Rough figures, taken from calculations and perturbed at random.

For the (3+/2+) level's depth below the conduction band minimum of Ga on Al's site next to N on O's site in alpha-Al2O3 (R-3c), approximate HSE06 yields 7.6 eV.
Here the change in electron barrier height (ΔΦ_B,n) for P for Si in plane 1 (site 1, with 2 Ti, 1 Ge and 3 Si as neighbours) at a contact of amorphous Ti0.50(Si,Ge)0.50 on Si0.5Ge0.5, sample 4 is given by approximate r2SCAN (Ansatz, unrelaxed, cells: 4) as about -0.12 eV.
In the approximate HSE06 description of cobalt interstitial migration in 4H-CSi (charge state +1, unpaired electrons: 2), the migration barrier in the (0 0 1) plane is 2.2 eV.
Approximate r2SCAN+rVV10 with HSE06 band edges conduction band offset E_c(AlInAs2) − E_c(MoS2) for the tetragonal AlInAs2(112) [zincblende (110)]/rhombohedral MoS2(0001) heterointerface: about 0.37 eV.
With approximate r2SCAN with HSE06 band edges, the Schottky barrier Φ_n for the Si(111)/HfSi2 interface, with Zr segregated at the interface (remark: this method failed its lab check) is 0.29 eV.
